Li5Ta2W2NO10 in Cm by ML-HSE06 hybrid DFT (remark: without LO-TO splitting) => highest-frequency Γ mode without LO–TO splitting 878 cm-1
BSb in F-43m by ML-HSE06 hybrid DFT (remark: without LO-TO splitting) => highest-frequency Γ mode without LO–TO splitting 653 cm-1
KLiY₂Os₂O₈ in #46 by ML-r2SCAN meta-GGA (remark: without LO-TO splitting) => highest-frequency Γ mode without LO–TO splitting 748 cm-1
SrCaCuO₂I₂ in #104 by ML-r²SCAN+U (remark: without LO-TO splitting) => highest-frequency Γ mode without LO–TO splitting 524 cm-1
Cd₂TiTe₄ in #82 by ML-r²SCAN+rVV10 (remark: without LO-TO splitting) => highest-frequency Γ mode without LO–TO splitting 259 cm-1
La6Te20Pt3Au in P-31m by ML-r2SCAN meta-GGA (remark: without LO-TO splitting) => highest-frequency Γ mode without LO–TO splitting 179 cm-1
Cs₂CeInBiS₆ in #12 by ML-r²SCANh (remark: without LO-TO splitting) => highest-frequency Γ mode without LO–TO splitting 316 cm-1
Pr₂In₂CuS₃ in #10 by ML-r2SCAN meta-GGA (remark: without LO-TO splitting) => highest-frequency Γ mode without LO–TO splitting 287 cm-1